Within ML-DFT-HSE06, Ga on the Ge site in monoclinic GeSe2O6 in No. 14 (remark: further charges may be stable) is found to have a transition level above valence band (0/-1) of 0.69 eV.
Within ML-r2SCAN with HSE06 band edges, Al on the Ti site in triclinic SnTiCa2Si2O10 in No. 2 (remark: further charges may be stable) is found to have a transition level above valence band (0/-1) of 1.60 eV.
Mg on the Y site in monoclinic AlYAu2Se2S2 in No. 5 was studied in ML-DFT-HSE06 (remark: further charges may be stable), where its transition level above valence band (0/-1) equals 0.14 eV.
Within ML-DFT-HSE06, W on the Ta site in monoclinic indium tantalum oxide (InTaO4) in No. 13 (remark: further charges may be stable) is found to have a transition level above valence band (0/-1) of 4.57 eV.
N on the Se site in orthorhombic Cd2MgSe2S in No. 36 was studied in ML-r2SCAN+rVV10 with HSE06 band edges (remark: further charges may be stable), where its transition level above valence band (0/-1) equals 0.58 eV.
Ca on Te's site in Sb2Te3 in C2/m was studied in ML-DFT-HSE06 (remark: further charges may be stable), where its transition level above valence band (0/-1) equals 0.27 eV.
Mg on Sr's site in BaSr2F6 in I4/mmm was studied in ML-r2SCAN with HSE06 band edges (remark: further charges may be stable), where its transition level above valence band (0/-1) equals 8.38 eV.
Within ML-DFT-HSE06, Cl on the S site in monoclinic niobium sulfide (NbS3) in No. 14 (remark: further charges may be stable) is found to have a transition level above valence band (0/-1) of 0.66 eV.
Al on Si's site in Ba3CaSi4B8O24 in R-3 was studied in ML-r2SCAN with HSE06 band edges (remark: further charges may be stable), where its transition level above valence band (0/-1) equals 1.62 eV.
Br on S's site in P2TeS6 in R3 was studied in ML-DFT-HSE06 (remark: further charges may be stable), where its transition level above valence band (0/-1) equals 1.36 eV.
Within ML-DFT-HSE06, Fe on the Zn site in monoclinic ZnAg2GeSe4 in No. 14 (remark: further charges may be stable) is found to have a transition level above valence band (0/-1) of 1.52 eV.
Mg on Tm's site in AgMg2TmTe4 in I-42m was studied in ML-r2SCAN+rVV10 with HSE06 band edges (remark: further charges may be stable; 4f levels left out), where its transition level above valence band (0/-1) equals 0.29 eV.
Within ML-DFT-HSE06, Sc on the La site in rhombohedral lanthanum scandium tungsten nitride (LaSc15W16N48) in No. 146 (remark: further charges may be stable) is found to have a transition level above valence band (0/-1) of 2.63 eV.
C on the Sb site in lapieite (NiCuSbS3) was studied in ML-r2SCAN with HSE06 band edges (remark: further charges may be stable), where its transition level above valence band (0/-1) equals 0.35 eV.
Li on the Ca site in monoclinic calcium zinc oxide (Ca5ZnO6) in No. 12 was studied in ML-r2SCAN with HSE06 band edges (remark: further charges may be stable), where its transition level above valence band (0/-1) equals 0.94 eV.
Within ML-PBE0, Al on the Ge site in triclinic GeO2 in No. 1 (remark: further charges may be stable) is found to have a transition level above valence band (0/-1) of 2.15 eV.
Within ML-DFT-HSE06, N on the Te site in rhombohedral AlZnSbTe in No. 160 (remark: further charges may be stable) is found to have a transition level above valence band (0/-1) of 0.05 eV.
Se on Cl's site in Hg2P3Cl in C2/c was studied in ML-r2SCAN with HSE06 band edges (remark: further charges may be stable), where its transition level above valence band (0/-1) equals 0.41 eV.
B on the Si site in monoclinic CdAg2SiSe2S2 in No. 5 was studied in ML-r2SCAN with HSE06 band edges (remark: further charges may be stable), where its transition level above valence band (0/-1) equals 0.27 eV.
An O vacancy defect in triclinic Y2CaSi3O10 in No. 2 was studied in ML-DFT-HSE06 (remark: further charges may be stable), where its transition level above valence band (0/-1) equals 6.57 eV.
Ag vacancy in AgHgCdGeSe4 in P-1 was studied in ML-DFT-HSE06 (remark: further charges may be stable), where its transition level above valence band (0/-1) equals 0.09 eV.
Interstitial Al in rhombohedral sodium aluminum fluoride (Na3AlF6) in No. 146 was studied in ML-DD-RSH-CAM (remark: further charges may be stable), where its transition level above valence band (0/-1) equals 9.34 eV.
H in an interstitial position in cubic lead selenide (PbSe2) in No. 205 was studied in ML-DFT-HSE06 (remark: further charges may be stable), where its transition level above valence band (0/-1) equals 0.00 eV.
Pt on Sb's site in AgGeSbO5 in C2/c was studied in ML-DFT-HSE06 (remark: further charges may be stable), where its transition level above valence band (0/-1) equals 0.74 eV.